Estimates, from a fitted model

compound | ML-estimated refractive index n
CsH5C3SN2O4 1.66
Fe0.6Ba0.4S 3.17
CsZnH3 1.72
K2Ca3TeWO10 1.81
Bi0.2W0.8O1.9 2.66
CaSrSb2O7 1.89
CsSi2AsO6 1.63
BaH4Ca2(BrSe2)2 2.03
Gd3B2Br3O6 1.83
Rb3CoBr5 (I4/mcm) 1.65
Na3B7Se12 2.34
Mg0.4Zn0.6O 1.82
Mo0.98Cr0.02Te2 4.58
Cu3W2O9 (R-3m) 2.15
Sr17Tm16Zn8Pt4O57 2.02
Li6Mg2MoC4O16 1.67
SrMg(CO3)2 1.63
CaH4(FO)2 1.45
K8Ba3C6Cl2O26 1.53
K3LiMo2O8 (P-3m1) 1.67
Ca3BaSi1.92Ge0.08O8 1.75
Zn2Ag(PO4)2 1.79
K2MnH4Se2O10 1.59
Rb2Sn2S3O12 1.63
BaSi7P10 3.32
KCuI3 1.74
Cs2H4BClO4 1.55
BaMoSO5F2 1.79
Rb3Ce0.03La0.97I6 1.78
(PH4)2SnCl6 1.74
K2Ca2Cr3O12 1.82
AgKSO4 1.61